Properties predicted by machine learning for real and hypothetical materials

When K$_{2}$Ni$_{3}$Se$_{4}$ (010) (Fddd) (from the bulk band edges) is calculated with ML-HSE06, the valence band maximum below the vacuum level is 4.6 eV.
We ran ML-r2SCAN on an amorphous SiO$_{2}$/HfO$_{2}$ stack with an oxide layer whose cations are 50% aluminum and 50% tellurium (remark: a learned potential made the glass; this method failed a lab check; the HfO2 is largely crystalline) and found that its V$_{t}$ shift is -0.37 V.
We ran ML-r2SCAN+rVV10 with HSE06 band edges on R-3m GeSb2Te4(0001) on R-3c InF3(01-12) and found that its VBO (film relative to the substrate) is 5.9 eV.
When orthorhombic Zr$_{3}$AlN(001)/rhombohedral MoS$_{2}$(0001) is calculated with ML-r2SCAN+rVV10 with HSE06 band edges (remark: this method failed a lab check), the Schottky barrier Φ$_{n}$ is 0.5 eV.
When SrCa$_{3}$NiP$_{2}$ (Pm) is calculated with ML-r2SCAN, the bulk modulus is 46 GPa.
We ran ML-r2SCAN on amorphous In76Sn17Y4Ga3 oxide (remark: a learned potential made the glass) and found that its static dielectric constant ε$_{0}$ is 16.
We ran ML-r2SCAN on amorphous Fe48B23Sc22Ga7 (remark: a learned potential made the glass; the modulus is about 15% above a fully relaxed glass's) and found that its E is 123 GPa.
When the Sc$_{3}$RuC$_{4}$–GaAs(001) interface is calculated with ML-r2SCAN with HSE06 band edges (remark: this method failed a lab check), the Schottky barrier Φ$_{n}$ is 0.3 eV.
When Ca$_{4}$SbAs$_{7}$O$_{24}$ (P$\bar{3}$1m) is calculated with ML-HSE06, the optical dielectric constant is 3.2.
When 2L-IrS$_{2}$ is calculated with ML-r2SCAN+rVV10 (remark: this method failed a lab check), the energy per unit area required to separate the layers is 0.56 J m⁻².
We ran ML-r2SCAN on Pd$_{2}$ZnAl$_{8}$ (C2/m) and found that its formation energy is -0.3 eV atom⁻¹.
We ran ML-r2SCAN with HSE06 band edges on an O substitutional on As (OAs) in CaMg$_{2}$As$_{2}$ (P$\bar{3}$m1) (in the growth regime where the defect forms most readily) (remark: further charges may be stable) and found that its midgap formation energy is 1.8 eV.